Estimated by a model fitted to DFT

Formula & Symmetry & System & Method & Remark & Result \\
\hline
monoclinic ZrO2 & P21/c & In on Zr's site next to interstitial Cu & ML-HSE06 & shallow levels aren't counted & +1/0 ionization level above the VBM 2.67 eV \\
monoclinic HfO2 & - & Li_Hf-Hf_i complex & surrogate HSE06 & shallow levels aren't counted & ε(+1/0) − E_V 4.19 eV \\
cubic In2O3 & - & Ag replacing an In atom paired with Mo replacing an In atom & ML-estimated HSE06 & shallow levels aren't counted & +2/+1 transition level relative to the CBM (downward) 2.14 eV \\
CaF2 & Fm-3m & interstitial Hf diffusion, fluorite-type, charge +4 & ML-estimated r2SCAN & - & migration barrier 2.97 eV \\
germanium & - & Re_Ge–V_Ge pair in the +2 charge state & ML-estimated r2SCAN & - & migration barrier 1.41 eV \\
wurtzite AlN & - & Re on Al's site next to interstitial Na & ML-HSE06 & shallow levels aren't counted & distance of the +2/+1 level below the conduction band 2.98 eV \\
HfZrO4 & Pc & complex of tellurium at an oxygen site and a V_Hf vacancy, an ordered alloy & estimated HSE06 & - & association energy for Te_O(+2) + v_Hf(0) → Te_O–v_Hf(+2) 6.61 eV \\
h-BN & P63/mmc & S_N substitution next to a strontium atom occupying a boron site & ML-predicted HSE06 & - & binding energy (positive if they attract) (S_N(+1) + Sr_B(+1) → S_N–Sr_B(+2)) 0.75 eV \\
diamond cubic Si & - & complex of Ag replacing a Si atom and Ti on the Si site & surrogate HSE06 & - & neutral complex dissociation energy 0.71 eV \\
4H-SiC & - & nearest-neighbor pair of interstitial Cl and substitutional Ti on the Si sublattice & ML-estimated HSE06 & - & complex binding energy for total charge +1 0.92 eV \\
α-quartz SiO2 & P3221 & Hf_Si-S_O pair & ML-estimated HSE06 & - & binding energy when E_F lies at mid-gap 0.08 eV \\
zinc-blende GaAs & F-43m & Mn_Ga substitution paired with O replacing an As atom & ML-predicted HSE06 & - & charge-conserving binding energy for Mn_Ga(0) + O_As(+1) → Mn_Ga–O_As(+1) 0.65 eV \\
hexagonal La2O3 & - & S_O-V_O complex & estimated HSE06 & - & binding energy (positive if they attract) (between neutral defects) 0.17 eV \\
α-Al2O3 & - & Be_Al-Sn_Al complex & ML-HSE06 & - & energy gain upon Be_Al(0) + Sn_Al(+1) → Be_Al–Sn_Al(+1) 0.29 eV \\
ZrSiO4 & I41/amd & substitutional Ca on the Zr site as a nearest neighbour of an empty Si lattice site & estimated HSE06 & - & pair binding energy (Ca_Zr(-2) + v_Si(-4) → Ca_Zr–v_Si(-6)) -1.97 eV \\
rutile TiO2 & - & N_O substitution next to a manganese atom at an interstitial site & ML-HSE06 & - & binding energy (attraction positive) for N_O(-1) + Mn_i(0) → N_O–Mn_i(-1) 0.17 eV \\